At the ML-r2SCAN meta-GGA level, a single Au ↔ Ga site swap in AuGaTe2 (P4_2/mbc, tetragonal) (charge: 0) shows a swap energy ΔE_swap for two nearby atoms of 1.2 eV.
At the ML-r2SCAN+rVV10 with HSE06 band edges level, an antifluorite Na2Te(110)/tetragonal NiSi3P4(102) stack shows a ΔEv (Na2Te relative to NiSi3P4) of -1.2 eV.
At the ML-r2SCAN with HSE06's shift level, amorphous B19.8Hf16.8O63.4 (remark: a learned potential made the glass; this method failed a lab check) shows a predicted Tauc band gap of 6.0 eV.
At the ML-RPBE level, the (0001) surface of MgSnO3 (P-31c) shows an O adsorption energy (RPBE) of 3.5 eV.
At the ML-r2SCAN meta-GGA level, molybdenum containing dissolved potassium at 550 kelvin shows a Gibbs free energy of grain boundary segregation of -2.3 eV.
At the ML-r2SCAN meta-GGA level, DyRhIn5 (P4/mmm, tetragonal) shows an electron-phonon resistivity at 300 K of 13 μΩ cm.
According to ML-r2SCAN+rVV10 with HSE06 band edges, a S(i) center in CdBeS2 (I-42d, tetragonal) (remark: further charges may be stable) has a (+/0) CTL above the VBM of 0.8 eV.
According to ML-r2SCAN meta-GGA, La3NpO4Cl4 (P4/mbm, tetragonal) has a predicted electronic band gap of 1.3 eV.
At the ML-HSE06 hybrid DFT level, Ba6Zr2Ru2O13 (P-3m1, trigonal) shows a predicted electronic band gap of 1.5 eV.
According to an ML model of a dielectric-dependent hybrid + spin-orbit coupling, the β-Ga1.75In0.25O3/β-Ga1.25Al0.75O3 heterojunction, pseudomorphic on β-Al0.25In0.25Ga1.5O3(010) (remark: this method failed a lab check) has a ΔEc (β-Al0.75Ga1.25O3 relative to β-In0.25Ga1.75O3) of 0.9 eV.
According to ML-r2SCAN+rVV10, amorphous Sr38Ga11Te51 (remark: a learned potential made the glass) has an E of 30 GPa.
According to ML-r2SCAN meta-GGA, ScIrGa3 (Pm-3m, cubic) has a plasma energy ħω_p of 3.3 eV.
According to ML-HSE06 hybrid DFT, TlTaO3 (R-3, rhombohedral) has a high-frequency dielectric constant of 4.3.
At the ML-r2SCAN+rVV10 level, CdZn2Te3 (Cc, monoclinic) shows a mh of 0.5 m_e.
According to ML-r2SCAN+rVV10, La2YAlTe6 (Cmc2_1, orthorhombic) has a compression modulus of 40 GPa.
According to ML-r2SCAN+rVV10 with HSE06 band edges, an Al(Zn) center in ZnIn2Se2S2 (P1, triclinic) (remark: further charges may be stable) has a (+/0) CTL above the VBM of 2.1 eV.
At the ML-r2SCAN meta-GGA level, a largely disordered Mn gate on a-HfO2 (remark: a learned potential made the glass) shows a work of separation W_sep without relaxation of 3.0 J m-2.
At the ML-r2SCAN+rVV10 level, Dy4BeInCu2Te2S8 (P-1, triclinic) shows a compression modulus of 64 GPa.
According to ML-r2SCAN with HSE06 band edges, a Br(O) center in Ca2BiVO6 (Cmc2_1, orthorhombic) (in the growth that favours it most) (remark: further charges may be stable) has an energy of defect formation with the Fermi level at the gap centre of 1.8 eV.
According to ML-r2SCAN+rVV10 with HSE06 band edges, monolayer ZrSe2 on Pt3Sn(111) (remark: this method failed a lab check) has an electron barrier height of 0.3 eV.
According to ML-r2SCAN+rVV10 with HSE06 band edges, CuAu(101) deposited on Ti-terminated CaTiO3(010) has an electron barrier height of 0.6 eV.
At the ML-PBEsol+U level, YScCo2O6 (Pmm2, orthorhombic) shows a static dielectric constant of 18.
At the ML-r2SCAN+rVV10 with HSE06 band edges level, V(110) deposited on KCl(001) shows an electron barrier height of 1.4 eV.
According to ML-r2SCAN meta-GGA, amorphous Zn27In8.6Ga7.7Sn1.8O55 (remark: a learned potential made the glass) has a static relative permittivity of 13.
According to ML-r2SCAN meta-GGA, RbNaMo2O6 (P4/mmm, tetragonal) has a G-modulus of 125 GPa.
According to ML-r2SCAN+rVV10 with HSE06 band edges, Fm-3m NbN(100) on Pbam PbZrO3(001) (remark: this method failed a lab check) has an electron barrier height of 0.1 eV.
According to ML-HSE06 hybrid DFT, a (0001)-oriented surface of RbGdSe2 (R-3m, rhombohedral) (from the bulk band edges) has a VBM depth below vacuum of 2.0 eV.
According to ML-r2SCAN+rVV10 with HSE06 band edges, a trigonal AgScSe2(0001)/half-Heusler YPtSb(110) stack has a ΔEv (AgScSe2 relative to YPtSb) of -1.1 eV.
At the ML-HSE06 hybrid DFT level, MnB2O4 (I-4, tetragonal) (remark: without LO-TO splitting) shows a top zone-centre optical mode of 1095 1/cm.
At the ML-r2SCAN meta-GGA level, amorphous La19.3Al8.9Ti6.6Y3.9O61.3 (remark: a learned potential made the glass) shows a static relative permittivity of 21.
According to an ML model of a learned potential, amorphous Si23.7Sr14.5O61.8 has a density of 3.2 g/cm³.
At the ML-r2SCAN meta-GGA level, SrRuSn3 (I4mm) shows an electron-phonon resistivity at 300 K of 37 μΩ cm.